Estimates for ideal, clean interfaces

crystal	theory	remark	work of separation [J/m²]
P-62m NaO(10-10)/I-42d CdSnAs2(101) interface	ML-r2SCAN+rVV10	-	0.75
P4/mmm NbRu(101)/P6_3/mmc Sc2O2S(0001) interface	ML-r2SCAN+rVV10	this method failed a lab check: work of separation	1.88
R-3c LaAlO3(11-20) on Fm-3m Ar(110)	ML-r2SCAN+rVV10	-	0.19
VB(111) with a Cr(110) overlayer	ML-r2SCAN+rVV10	this method has passed no lab check, and failed one on pairs that react	4.77
P6_3/mmc Ti(10-10)/Pmmn Cu3Al(100) interface	ML-r2SCAN+rVV10	-	3.65
Pmmn Cu3Al(100)/Pm-3m TiTc(110) interface	ML-r2SCAN+rVV10	-	3.92
β-gallia-type Ga2O3(100) with a Ce(111) overlayer	ML-r2SCAN+rVV10	this method failed a lab check: a work of adhesion's change between two substrates	1.53
Pnnm CrB4(001)/Cmcm TaB(001) interface	ML-r2SCAN+rVV10	-	4.45
C-terminated Ti3AlC(111) with an Al(111) overlayer	ML-r2SCAN+rVV10	this method has passed no lab check, and failed one on pairs that react	3.11
P4/mmm FePt(001) on R-3c AlF3(11-20)	ML-r2SCAN+rVV10	this method failed a lab check: work of separation	0.71
P4/mmm TiAl(101)/P6_3/mmc Os(0001) interface	ML-r2SCAN+rVV10	-	5.69
Pbcn Mo2C(010) on Fm-3m Pd(100)	ML-r2SCAN+rVV10	-	4.4
P-3m1 Ti2O(01-11) on P-3m1 Cs2PtC2(11-20)	ML-r2SCAN+rVV10	this method failed a lab check: work of separation	1.12
Pnma Ru2Si(100)/P-3m1 SrMg2Sb2(0001) interface	ML-r2SCAN+rVV10	this method failed a lab check: work of separation	2.36
V(110) on MoN(10−10) (δ-MoN structure)	ML-r2SCAN+rVV10	this method has passed no lab check, and failed one on pairs that react	5.14
4H-type SiC(10−10) with a Ga(010) overlayer	ML-r2SCAN+rVV10	this method failed its lab check	2.88
Fd-3m MgCu2(111)/P6_3/mmc WS2(0001) interface	ML-r2SCAN+rVV10	this method failed a lab check: work of separation	0.84
I4/mcm SrS2(112) on P-4m2 InGaP2(001) [zincblende (100)]	ML-r2SCAN+rVV10	-	0.94
Pm-3m HfRu(100)/Fd-3m HfW2(110) interface	ML-r2SCAN+rVV10	-	5.58
R-3m Ti5Al2C3(0001) on P6/mmm LaGa2(0001)	ML-r2SCAN+rVV10	-	3.57
Pa-3 PdSb2(110)/I-4 Ni3P(100) interface	ML-r2SCAN+rVV10	-	2.34
Al(111) on TeO2(101) (paratellurite structure)	ML-r2SCAN+rVV10	this method failed a lab check: a work of adhesion's change between two substrates	2.55
Pm-3m YZn(100)/Fd-3m Ca2Nb2O7(110) interface	ML-r2SCAN+rVV10	this method failed a lab check: work of separation	1.63
Re-terminated ReB2(0001) with a Pt3Sn(111) overlayer	ML-r2SCAN+rVV10	this method has passed no lab check, and failed one on pairs that react	4.41